This document contains no calculations or measurements, only machine-learned estimates of what each named method would give. Some random noise has been added.

If ML-estimated HSE06 is used for a single H interstitial immediately neighbouring an extra H atom between lattice sites in anatase TiO2 (remark: all defects neutral), the resulting pair binding energy is 1.02 eV.
Q: What is the ML-estimated HSE06 defect-pair binding energy (all species neutral, positive for attraction) for the 1NN complex of In at a site normally held by B with an interstitial C atom in bulk hexagonal BN? A: about 1.19 eV.
If you need the pair binding energy (energy of the isolated neutral defects minus that of the neutral pair) for one Cu atom in an interstitial position and the Ta interstitial on neighbouring sites in silicon, ML-estimated HSE06 gives 0.8 eV.
Going by ML-estimated r2SCAN, the segregation energy per atom (most stable interface position minus a position inside the semiconductor) for a single O interstitial at the boundary between Si(001) and a film of Ca5Ge3 (remark: an idealized interface) should be -2.32 eV.
Applied to the nearest-neighbour configuration of one W atom in an interstitial position and the Na interstitial in SiGe (F-43m) (remark: all defects neutral), ML-estimated HSE06 gives the pairwise binding energy as about 1.1 eV.
System: a layer of Ga(010) on a substrate of NiSi2(110) (fluorite structure) with 3.9e14 atoms/cm² of F sandwiched between them (remark: this method has passed no lab check, and failed one on pairs that react); functional: ML-estimated r2SCAN+rVV10; relaxed film-substrate work of separation: about 1.4 J/m2.
Question: For the nearest-neighbour pair of Br at a site normally held by Si and one Ag atom in place of a host Si atom in SiGe, ordered as zinc blende (the real alloy is random), what is the binding energy (drop in energy from two distant neutral defects to one neutral pair) in ML-estimated HSE06? Answer: 1.76 eV.
The entry for substitutional Mg on the Si site sitting between the Yb film and the Si(001) surface (remark: an idealized interface) records the ML-estimated r2SCAN segregation energy (negative when the best interface site is more stable than a site inside the semiconductor) as -2.3 eV.
